To the reader: each result here is what a machine-learned model estimates the named functional would give, not a calculation or measurement. Some random noise has been added.

Turning to Hf on Ga's site next to interstitial Ti in zinc-blende GaP (F-43m), the estimated HSE pair binding energy (neutral defects, positive = bound) amounts to 0.7 eV.
The estimated HSE number for the binding energy (positive if they attract) (between neutral defects) of a pair made of a chlorine dopant on a phosphorus site and a zirconium dopant on a gallium site (ClP–ZrGa) in GaP (gallium(III) phosphide) is 0.6 eV.
The binding energy (positive if they attract) (between neutral defects) obtained with estimated HSE for the Cu-W pair (Cu_i–W_Be) in wurtzite beryllium oxide (#186) is 0.9 eV.
At the estimated HSE level, the binding energy Eb for neutral defects (isolated defects minus complex) for a vacancy of Zn next to interstitial B in ZnTe (F-43m) is 4.06 eV.
Within estimated HSE, the pairing energy (neutral defects, positive = bound) for a pair made of a Sb-for-S substitution and Au in an interstitial position in tungstenite (tungsten disulfide) (P6₃/mmc) comes to about 0.4 eV.
The estimated HSE binding energy (> 0 is attractive) for neutral pair from neutral constituents for a complex of copper incorporated on the zinc sublattice and a scandium interstitial defect in zinc-blende ZnTe is about 3.0 eV.
Property: binding energy E_b (neutral pair from neutral constituents, positive if bound); system: As on O's site next to interstitial H in wurtzite ZnO (P63mc); estimated HSE value: 2.2 eV.
With exchange and correlation described by estimated HSE, the E_bind (neutral defects, isolated defects minus complex) for a Co_i-Zr_i pair in sinoite (disilicon dinitride oxide) is 2.1 eV.
Going by estimated HSE, the Eb (neutral defects, positive means attraction) for a complex of Si substituting for As and S at an interstitial site in zinc blende boron arsenide should be 1.71 eV.
In this work, the binding energy of the complex (energy cost of separating the pair) for neutral pair from neutral constituents for silicon-site tungsten next to an interstitial hydrogen atom in disilicon dinitride oxide (Si2N2O) (Cmc21, no. 36) at the estimated HSE level is about 4.38 eV.
In this work, the binding energy (positive if they attract) (between neutral defects) for the Te_C–Na_i complex in 3C-carborundum at the estimated HSE level is 0.3 eV.
